Machine-learning estimates, not calculations

Ta(110) bonded to C(110) (diamond structure); estimated r²SCAN+rVV10 (remark: this method failed its lab check); work of separation 6.03 J/m²